Surrogate-model predictions for known or invented materials:

With ML-DFT (r2SCAN), we obtain for SrYRh2Sn4 (#38) a C66 of 64.1 GPa.